AsBa2HoO6 [Fm-3m] was studied in ML-r2SCAN+rVV10, where its formation energy equals -2.9 eV per atom.
Pt and Te on each other's sites in PtSn4Te2 [P-3m1] (charge: 0) was studied in ML-DFT-r2SCAN, where its formation energy of a pair of neighbouring anti-site defects equals 1.4 eV.
Within ML-r2SCAN+rVV10 with HSE06 band edges, a Ge(110)/BaZnO2(10-10) junction is found to have a VBO (Ge relative to BaZnO2) of 2.7 eV.
monolayer GaS on NiSi2(110) was studied in ML-r2SCAN+rVV10, where its work per unit area to rigidly separate the interface equals 0.3 J m⁻².
BiDyO6Ra2 [P-1] was studied in ML-DFT-HSE06 (remark: 4f levels left out), where its predicted band-gap energy equals 3.2 eV.
CuMnS3Sn [P21/m] was studied in ML-DFT-HSE06, where its predicted band-gap energy equals 0.0 eV.
Within ML-r2SCAN+U, Hf3MgO8Zn2 [C2/m] is found to have a conduction-band effective mass of 0.8 m0.
Within ML-r2SCAN+rVV10 with HSE06 band edges, Ag2BaSnSe4(001) covered by Ni(111), coincidence cell 4 (remark: this method failed a lab check) is found to have a Schottky barrier to the conduction band of 0.8 eV.